Estimates, from a fitted model

For each compound: ML-estimated band gap [eV]; ML-estimated thermal expansion coefficient [×10⁻⁶ K⁻¹]
Cd3 K4 S9 Sn2 2.75 20
Ba2Mg(BS3)2 (C2/m) 3.58 16
CsIn3Se5 2.16 16
HfInS4 2.01 9
Na2ZnGeS4 3.22 19
RbAgV2O6 (P21/c) 2.08 16
Ni0.7Fe0.3Se1.88 0.34 15
LaLu0.98Y0.02O3 5.60 9